Output of a DFT surrogate for known or invented materials (not first-principles results)

Formula, Symmetry, Case, Method, Remark, Result
NiTe2–1L PtSe2 interface, -, -, ML-r2SCAN+rVV10, -, unrelaxed work of separation 0.32 J/m²
Sr3ScGe4O11, P-1, -, ML-r2SCAN meta-GGA, -, electronic permittivity by r2SCAN 3.65
Ti2Si4FeAl, P4/mmm, -, ML-r2SCAN meta-GGA, -, shear modulus 106 GPa
CaSc3O2N2, Cmmm, -, ML-r2SCAN meta-GGA, -, energy of formation -2.72 eV/atom
Th3ZrMn4NbSb14, R3m, -, ML-HSE06 hybrid DFT, -, estimated band gap 0.00 eV
amorphous Ag7Ti82Se11, -, -, ML-r2SCAN+rVV10, a learned potential made the glass, Young's modulus 93 GPa
PbHf0.5Ge0.5O3/LaScO3 heterojunction on NdGaO3(001), -, -, an ML model of a dielectric-dependent hybrid with spin–orbit coupling, this method failed a lab check, electron barrier from the first layer into the second 2.31 eV
Cu11Ag9, Cc, -, ML-r2SCAN meta-GGA, -, bulk modulus 128 GPa
AgMgZnAlO4, P21, -, ML-r2SCAN meta-GGA, without LO-TO splitting, top optical phonon 756 cm-1
PtSi2O6, P-3, (0001)-oriented surface, ML-r2SCAN meta-GGA, -, ionization energy 8.08 eV
Ta3Au–InP(001) interface, -, -, ML-r2SCAN with HSE06 band edges, this method failed a lab check, electron barrier 0.37 eV
amorphous SiO2/HfO2 stack with an oxide layer whose cations are 50% cerium and 50% scandium, -, -, ML-r2SCAN meta-GGA, a learned potential made the glass; this method failed a lab check; the HfO2 is largely crystalline, threshold shift -0.382 V